Rough figures, taken from calculations and perturbed at random

With approximate HSE06, we obtain for hydrogen at an interstitial site adjacent to nitrogen replacing oxygen in ferroelectric orthorhombic hafnium oxide an E(2+/0) - E_VBM of 1.64 eV.